Estimates from a network trained on simulations (not simulated directly).

Formula & Method & Remark & Work of interfacial separation per unit area [J m-2] \\
\hline
Re(0001) deposited on fluorite-structured CaF$_2$(111) & ML-r²SCAN+rVV10 & this method failed a lab check & 0.53 \\
NiAl(110) deposited on scheelite-structured BaWO$_4$(001) & ML-r²SCAN+rVV10 & this method failed a lab check & 0.60 \\
Cu(001) deposited on N-terminated antiperovskite-structured Ti$_3$AlN(111) & ML-r²SCAN+rVV10 & this method failed a lab check & 3.15 \\
Ru(0001) deposited on zircon-structured YPO$_4$(100) & ML-r²SCAN+rVV10 & this method failed a lab check & 0.96 \\
NiAl(110) deposited on Sc-terminated aluminium diboride-structured ScB$_2$(0001) & ML-r²SCAN+rVV10 & this method failed a lab check & 3.33 \\
Mo(110) on B-ended AlB2(0001) (aluminium diboride structure) & ML-r²SCAN+rVV10 & this method failed a lab check & 5.22 \\
Mg(0001) on Mo2C(101) (ζ-Fe2N structure) & ML-r²SCAN+rVV10 & this method failed a lab check & 2.60 \\
Ni(111) on Ta2C(01−11) (anti-CdI2 structure) & ML-r²SCAN+rVV10 & this method failed a lab check & 4.34 \\